Machine-learning estimates, not calculations

ML-HSE06 run on rutile TiO2, nearest-neighbor pair of a S_O substitution and a N atom occupying an O site (remark: shallow levels aren't counted) finished: depth of the +8/+7 level below the CBM = 2.79 eV